Surrogate-model predictions

Task: estimate the surrogate DFT-HSE06 result for As on In's site next to interstitial Co in zinc-blende InP (space group F-43m) (remark: shallow levels aren't counted).
Answer: double donor level (+/2+) above Ev 0.34 eV

Q: What does ML-predicted DFT-HSE06 give for F_O-Ag_Si in alpha-quartz SiO2 (remark: shallow levels aren't counted)?
A: The transition level (4−/2−) above Ev is 7.68 eV.

Task: estimate the ML-predicted DFT-HSE06 result for S on O's site next to interstitial Na in monoclinic HfO2 (space group P21/c) (remark: shallow levels aren't counted).
Answer: donor level (0/+) above Ev 5.3 eV

Q: What does ML-predicted DFT-HSE06 give for Na_i-Zr_Al in AlN (remark: shallow levels aren't counted)?
A: The donor level (0/+) above Ev is 4.45 eV.

Task: estimate the estimated DFT-HSE06 result for Li_i-F_C in 4H-SiC (remark: shallow levels aren't counted).
Answer: double donor level (+/2+) above Ev 2.01 eV

Q: What does surrogate DFT-HSE06 give for Be on Zn's site next to a vacancy of Zn in wurtzite ZnO (space group P63mc) (remark: shallow levels aren't counted)?
A: The donor level (0/+) above Ev is 0.35 eV.